| Crystal | Symmetry | Case | Method | Remark | Result |
|---|---|---|---|---|---|
| SrCoF5 | C2/c | - | ML-HSE06 | - | electronic permittivity 2.2 |
| Zn₅Ag₂GeAu₉ | P4̄3m | - | ML-r2SCAN | - | formation energy -0.1 eV/atom |
| Cd₅(BeF₂)₂F₈ | C2/m | - | ML-r2SCAN | without LO-TO splitting | highest zone-center phonon 808 cm-1 |
| Ag₂HfS₃ | C2/m | (201) slab | ML-r2SCAN+rVV10 | - | ionization potential 5.8 eV |
| ZnₓCd₁₋ₓSe (x = 0.6875)–In₀.₇₅Al₀.₂₅As₀.₅P₀.₅ heterointerface, (001) orientation, at the in-plane lattice constant of InP | - | - | ML-HSE06 + SOC | this method failed a lab check | electron barrier from the first layer into the second 0.1 eV |
| Ca/AlSb(110) interface | - | - | ML-r2SCAN | - | interface energy -2.2 J/m² |
| aluminum silicon oxynitride glass (Si/(Al+Si) = 0.46, N/(N+O) = 0.16) | - | - | ML-r2SCAN | a learned potential made the glass | static dielectric constant 7.0 |
| SrCaVGaN₂ | P6₃/mmc | - | ML-PBEsol | - | shear modulus 47 GPa |